These calculated values have been blurred a little, so none is exact.

Approximate r²SCAN E(impurity at interface) − E(impurity in bulk Ge) for Ga in place of Ge or Si at the interface of Ge on Si0.25Ge0.75(001) (1.59×10¹⁴ per cm²) (remark: the alloy is an ordered stand-in): about 0.01 eV.
In the case of Te substituting for Ge or Si at the Si/Si0.75Ge0.25(001) interface (0.83×10¹⁴ per cm²) (remark: the alloy is an ordered stand-in), the bulk-to-interface segregation energy ΔE_seg (Si0.75Ge0.25 bulk reference) from approximate r²SCAN is about -0.01 eV.
The entry for H as an interstitial at the interface of InAs on GaSb(001) (1.33×10¹⁴ per cm²) records the approximate HSE06 bulk-to-interface segregation energy ΔE_seg (InAs bulk reference) as about 0.0 eV.
The bulk-to-interface segregation energy ΔE_seg (Si0.25Ge0.75 bulk reference) obtained with approximate HSE06 for Ge on (001)-oriented Si0.25Ge0.75 with Ga occupying Ge or Si lattice sites at the interface (1.59×10¹⁴ per cm²) (remark: the alloy is an ordered stand-in) is -0.10 eV.
With approximate HSE06, the E(impurity at interface) − E(impurity in bulk Ge) for substitutional Si on the Ge site at the GaAs/Ge(110) interface (1.46×10¹⁴ per cm²) is 0.00 eV.
